Output of a DFT surrogate for known or invented materials (not calculations):

Calculations on Nb$_2$NiSe$_2$O$_4$ (C2/m) with ML-r²SCAN+rVV10 (remark: without LO-TO splitting) yield a top optical phonon of 720 cm-1. With ML-r2SCAN, we obtain for the Ca$_4$Cu$_3$Au(0 0 1) surface (Pmm2) a surface energy of 0.5 J/m2. With ML-r²SCAN+U, we obtain for La$_3$CoAl$_2$O$_9$ (P$\bar{3}$m1) a shear modulus of 140 GPa. Calculations on the (110) surface of SrAgSb (Pnma) with ML-r²SCAN+rVV10 yield an ionization energy of 3.7 eV. Calculations on C$_{18}$H$_{42}$N$_4$O$_4$ (P4$_2$nm) with ML-HSE06 yield an electronic permittivity of 2.3. Calculations on ZnInGeSn3 (Cm) with ML-r²SCAN+rVV10 yield a shear modulus of 19 GPa. With ML-r²SCAN+rVV10, we obtain for the Ac$_2$S$_3$(10$\bar{1}$4) surface (R$\bar{3}$c) an ionization energy of 5.0 eV. Calculations on the orthorhombic Cu$_2$GeTe$_3$ (010)/B1 MgO (100) contact, lattice match 2 with ML-r²SCAN+rVV10 with HSE06 band edges (remark: this method failed a lab check) yield an electron barrier of 4.8 eV. Calculations on MgCo$_8$Ru$_3$ (P$\bar{3}$m1) with ML-r2SCAN yield an energy of formation of 0.1 eV/atom. With ML-r²SCAN with HSE06 band edges, we obtain for a MgY/Ge (111) stack (remark: this method failed a lab check) an electron barrier of 0.4 eV. With ML-r2SCAN, we obtain for Hf2Ga on AlGaAs2(001) an interface energy of 0.3 J/m². With ML-r²SCAN+rVV10, we obtain for a neutral V$_\text{S}$ center in CuGa$_2$RhS$_5$ (Cmc2$_1$) (S-rich) a defect formation energy of 2.3 eV. Calculations on Pt$_3$Al$_7$ (C2/m) with ML-r2SCAN yield an estimated band gap of 0.0 eV. Calculations on Hg(ClO$_3$)(OH) (Amm2) with ML-r²SCAN+rVV10 yield an estimated band gap of 3.0 eV. With ML-r²SCAN+rVV10 with HSE06 band edges, we obtain for the hexagonal La (0001)/t-ZrO$_2$ (001) contact (remark: this method failed a lab check) an electron barrier of 0.8 eV. Calculations on Mg$_3$ZnGe$_4$S$_{12}$ (P$\bar{1}$) with ML-r²SCAN+rVV10 yield a hole mass of 2.2 m_e. Calculations on AlWBr$_4$ (P2$_1$/c) with ML-r²SCAN+U yield a mean electron mass of 2.7 m_e. With ML-r²SCAN+rVV10 with HSE06 band edges, we obtain for Fd-3m NdPt2(110) on P63mc AlN(0001)A (remark: this method failed a lab check; 4f levels left out) an electron barrier of 3.0 eV. Calculations on single-layer SnS contacted by TaC (100) with ML-r²SCAN+rVV10 yield a unrelaxed work of separation of 0.8 J/m². Calculations on In$_{0.62}$Mg$_{0.38}$O$_x$N$_y$ glass (N/(N+O) = 0.16) with ML-r2SCAN (remark: a learned potential made the glass) yield a static dielectric constant of 15. Calculations on Y4C2P (Cmcm) with ML-r2SCAN yield a bulk modulus of 98 GPa. Calculations on RbK(OH)Cl (P21/m) with ML-r²SCAN+D4 yield an estimated band gap of 4.4 eV. Calculations on the (102) surface of Al2SiSe (I-42d) (from the bulk band edges) with ML-HSE06 yield an ionization energy of 5.6 eV. Calculations on trigonal ZrSe$_2$ (0001) on an orthorhombic Bi$_2$SiO$_5$ (100) substrate with ML-r²SCAN+rVV10 (remark: this method failed a lab check) yield a work of separation of 0.3 J/m².